wurtzite-structured BeO (11−20) with a NiAl (110) overlayer was studied in ML-r2SCAN+rVV10 with HSE06 band edges, where its electron barrier equals 4.97 eV.
Within ML-r2SCAN+rVV10 with HSE06 band edges, ZrO2 (001) (baddeleyite type) with a Cu (111) overlayer is found to have an electron barrier of 1.27 eV.
Nb(110) on BaF2(111) (fluorite structure) was studied in ML-r2SCAN+rVV10 with HSE06 band edges, where its electron barrier equals 2.29 eV.
Within ML-r2SCAN+rVV10 with HSE06 band edges, X2 oxyorthosilicate-structured Y2SiO5 (−111) with a Ti (0001) overlayer is found to have an electron barrier of 1.91 eV.
Within ML-r2SCAN+rVV10 with HSE06 band edges, wurtzite-structured ZnO (10−10) with a Ta (110) overlayer is found to have an electron barrier of -0.27 eV.
β-NaFeO2-structured LiGaO2 (010) with a Pt (111) overlayer was studied in ML-r2SCAN+rVV10 with HSE06 band edges, where its electron barrier equals 2.18 eV.
Within ML-r2SCAN+rVV10 with HSE06 band edges, rock salt-structured MgO (001) with a Pd (001) overlayer is found to have an electron barrier of 3.97 eV.
Within ML-r2SCAN+rVV10 with HSE06 band edges, CuAu(101) on K-ended KMgF3(001) (cubic perovskite structure) is found to have an electron barrier of 5.84 eV.